compound; space group; functional; high-frequency relative permittivity
trigonal Ca2ZnB2F12; No. 147; ML-DFT-r2SCAN; 1.97